Calculated results with some random noise added

- CaF2 (space group Fm-3m), interstitial F directly beside a single Y atom replacing Ca: approximate HSE06 (remark: the host may rearrange around Y_Ca–F_i(-2); the host may rearrange around Y_Ca(-1)) binding energy (attraction positive) for Y_Ca(-1) + F_i(-1) → Y_Ca–F_i(-2) -0.5 eV
- wurtzite GaN, nearest-neighbour configuration of the F-on-N substitution and Si occupying one Ga site: approximate HSE06 E_B (neutral) -0.35 eV
- zinc-blende GaP, extra, interstitial H atom beside a Mg atom occupying a Ga site: approximate HSE06 complex binding energy for total charge -2 -0.13 eV
- bulk hexagonal BN, Mg_B-Si_B complex: approximate HSE06 (remark: the host may rearrange around Mg_B–Si_B(-1)) E(0/-1) − E_VBM 4.13 eV
- ZnS, Cd(Zn) diffusing via V(Zn) in the -2 charge state, zinc-blende: approximate HSE06 migration barrier (in all three dimensions) 1.21 eV
- Hf0.5Zr0.5O2 in hafnia's polar orthorhombic form, with Hf and Zr in alternate (001) planes, Ga_Hf-Mg_Hf complex: approximate HSE06 (remark: the host may rearrange around Ga_Hf–Mg_Hf(0); the host may rearrange around Mg_Hf(0)) reaction energy gain for Ga_Hf(0) + Mg_Hf(0) → Ga_Hf–Mg_Hf(0) 0.96 eV
- antiferrodistortive SrTiO3, Mg atom occupying a Ti site next to Sc substituting for Ti: approximate HSE06 (remark: sensitive to the host's soft mode; the perfect host can distort, which the reference lacks; Mg_Ti–Sc_Ti(0) has rearranged away from the named sites; the host may rearrange around Mg_Ti–Sc_Ti(0); the host may rearrange around Mg_Ti(0)) binding energy (positive if they attract) (Fermi level at the host's own trapped hole's level) 0.52 eV
- monoclinic HfO2, W on Hf's site next to Y on Hf's site: approximate HSE06 binding energy for W_Hf(+1) + Y_Hf(-1) → W_Hf–Y_Hf(0) 0.6 eV
- β-Ga2O3 (space group C2/m), nearest-neighbour configuration of the Fe_Ga substitutional defect and C occupying one O site: approximate HSE06 ε(+3/+1) above the valence band maximum 2.58 eV
- baddeleyite (ZrO2), complex of substitutional carbon on the oxygen sublattice and niobium on the zirconium site: approximate HSE06 (remark: C_O–Nb_Zr(+7) may not be converged; the host may rearrange around C_O–Nb_Zr(+5); C_O–Nb_Zr(+5) may not be converged) transition level below conduction band (+7/+5) 2.56 eV
- bulk 2H-MoS2, one C atom in place of a host S atom with O substituting for S as its nearest neighbour: approximate HSE06 (remark: C_S–O_S(0) has its parts in two layers) pair binding energy (C_S(0) + O_S(0) → C_S–O_S(0)) -0.06 eV
- GaSb (space group F-43m), migration of interstitial Ni, zinc-blende, charge 0: approximate r2SCAN hopping barrier for long-range diffusion (in all three dimensions) 0.53 eV
- bixbyite Sc2O3, Si on Sc's site next to a vacancy of Sc: approximate HSE06 (remark: the host may rearrange around Si_Sc–v_Sc(+3); the host may rearrange around v_Sc(+2); a lower state of v_Sc(+2) may be missing) complex binding energy, Si_Sc(+1) + v_Sc(+2) → Si_Sc–v_Sc(+3) 1.1 eV
- alpha-SnO (space group P4/nmm), In_Sn substitutional defect and In at a site normally held by Sn on neighbouring sites: approximate HSE06 transition level below conduction band (0/-1) 0.41 eV
- 4H-SiC (space group P63mc), boron in place of one carbon atom paired with a carbon interstitial: approximate HSE06 binding energy (positive if they attract) (between neutral defects) 1.96 eV
- alpha-quartz SiO2 (space group P3221), Li_i defect immediately neighbouring Sn on the Si sublattice: approximate HSE06 binding energy (positive if they attract) (Sn_Si(-1) + Li_i(+1) → Sn_Si–Li_i(0)) 1.82 eV
- wurtzite BeO, Li on Be's site next to a vacancy of O: approximate HSE06 (remark: Li_Be–v_O(-3) is lower with its parts further apart) defect-pair binding energy for Li_Be(-1) + v_O(-2) → Li_Be–v_O(-3) -0.76 eV
- InGaAs2, +1 state of Co atom at an interstitial site, ordered zinc-blende, unpaired electrons: 2: approximate r2SCAN (remark: The search reached its limit of time before it had tried every likely hop, so a lower path is likelier than usual) hopping barrier for long-range diffusion (within the (0 0 1) plane) 0.55 eV
- silicon, single Si vacancy paired with Ge on the Si sublattice at nearest-neighbour distance: approximate HSE06 transition level above valence band (+2/+1) 0.38 eV
- wurtzite ZnO (space group P63mc), Cu in place of one Zn atom: approximate HSE06 (remark: at or just beyond a band edge in HSE06) distance of the 0/-1 level below the conduction band -0.74 eV
- β-Si3N4, Mg_Si-O_N complex: approximate HSE06 (remark: the host may rearrange around Mg_Si–O_N(-3)) transition level above valence band (-1/-3) 5.62 eV
- sinoite (Si2N2O), hydrogen interstitial: approximate HSE06 E(+1/-1) − E_VBM 4.09 eV
- AlN (space group P63mc), substitutional La on the Al sublattice diffusing with a Al vacancy in charge state -3, wurtzite: approximate r2SCAN hopping barrier for long-range diffusion (within the (0 0 1) plane) 3.12 eV
- 2H-WSe2 (space group P63/mmc), one O atom in place of a host Se atom in the first coordination shell of a single W vacancy: approximate HSE06 binding energy associated with O_Se(0) + v_W(-3) → O_Se–v_W(-3) 0.38 eV